Surrogate-model predictions

Formula  Space group  Case  Functional  Result
Ga2O3  -  -1 state of H_i, β-phase  estimated r2SCAN  activation energy for migration 0.9 eV
Ru  P63/mmc  vacancy-mediated P diffusion, hcp, on Ru's site, paired with a vacancy of Ru  ML-predicted r2SCAN  energy barrier for diffusion (excluding formation) 1.71 eV